A fitted model's guesses for known or invented materials:

amorphous La0.5Si0.28Sc0.22OxNy (N/(N+O) = 0.3) by an ML model of a learned potential -> mass density ρm 5.02 g/cm^3
Ca2Pd4Al3 in P-3 by ML-r2SCAN meta-GGA -> estimated energy band gap 0.00 eV
monoclinic Y2NiF8 in P2_1/c, no. 14, one yttrium and one nickel atom with their lattice sites swapped, charge: 0 by ML-r2SCAN meta-GGA -> swap energy ΔE_swap for two nearby atoms 1.54 eV
C2/m SrBi2O4(100)/Fm-3m Li3Sb(110) heterojunction by ML-r²SCAN+rVV10 with HSE06 band edges -> valence band offset Ev(SrBi2O4) − Ev(Li3Sb) -2.89 eV
orthorhombic AlTi3GeSi4 in Cmcm, no. 63 by ML-r2SCAN meta-GGA -> elastic shear modulus 110 GPa
film of NbSc on a-ZrO2 by ML-r2SCAN meta-GGA (remark: a learned potential made the glass) -> W_sep (unrelaxed) 4.61 J/m2
amorphous Hf56La27Si17 oxynitride with 16% N by ML-r2SCAN meta-GGA (remark: a learned potential made the glass) -> static dielectric constant ε0 19.3
GaN–a-B0.5Hf0.5O1.5N0.17 interface by ML-r²SCAN with hybrid band edges (remark: a learned potential made the glass; this method failed a lab check) -> conduction-edge offset (B0.5Hf0.5O1.5N0.17 relative to GaN) 2.56 eV
amorphous Zn0.8Ga0.2O1.1 on monolayer MoSe2 by ML-r²SCAN with hybrid band edges (remark: a learned potential made the glass; this method failed a lab check) -> conduction-edge offset (Zn0.8Ga0.2O1.1 relative to MoSe2) 0.09 eV
orthorhombic Zr2MgF11 in Iba2, no. 45 by ML-r²SCAN+U+rVV10 -> valence-band hole effective mass 9.9 m_0
RbSrFe3O6 in P21 by ML-HSEsol -> estimated energy band gap 4.32 eV
rhombohedral ZrNbP3O12 in R3c, no. 161 by ML-r2SCAN meta-GGA -> electron band mass 3.8 m_0
triclinic Cu2Sc2Y3La3S13 in P1, no. 1 by ML-r²SCAN+rVV10 -> formation energy per atom -2.14 eV/atom
Fm-3m TbAs(100) on Fm-3m Rb2S(111) by ML-r²SCAN+rVV10 with HSE06 band edges (remark: this method failed a lab check; 4f levels left out) -> Schottky barrier Φn 1.67 eV
C18H15Cl3PSb in P-1 by ML-r²SCAN+rVV10 -> electron band mass 4.4 m_0
trigonal Fe2MgO6 in P-31m, no. 162 by ML-r2SCAN meta-GGA -> elastic shear modulus 78 GPa
Cu2As/In2AsP(001) stack by ML-r²SCAN with HSE06 band edges (remark: this method failed a lab check) -> Schottky barrier Φn 0.01 eV
Fd-3m P(100) with a P6_3/mmc Ti(0001) overlayer by ML-r²SCAN+rVV10 (remark: this method failed a lab check) -> work of separation (WoS) 3.90 J/m2
Mg4W in C2/c, (11-1) surface by ML-r²SCAN+rVV10 -> surface formation energy 1.03 J/m2
Ge3ReO8 in C2/m, (311) surface by ML-r2SCAN meta-GGA -> surface formation energy 1.20 J/m2
1L-HfS2 in contact with Ir(111) by ML-r²SCAN+rVV10 -> Wad (unrelaxed) 1.37 J/m2
tetragonal Bi2O2Se in I4/mmm, no. 139, neutral Vac_Bi, Bi-rich chemical potentials by ML-r2SCAN meta-GGA -> formation energy 3.55 eV
hexagonal CaNaPO4 in P6_3, no. 173, (10-10) face by ML-DFT (PBEsol) -> ionisation energy 5.34 eV
orthorhombic Pd2GdGe in Pnma, no. 62, (001) face by an ML model of the study of adsorption in HSE06+D4 (starting from r²SCAN's structures) -> E_ads of CO (HSE06+D4) -1.32 eV